ML-r2SCAN+U gives Rb<sub>2</sub>CsFeF<sub>6</sub> (space group Fm-3m, cubic) a hole mass of 11 m_e.
ML-r2SCAN+U gives Li<sub>3</sub>Mg<sub>12</sub>FeO<sub>16</sub> (space group R-3, rhombohedral) a bulk modulus of 146 GPa.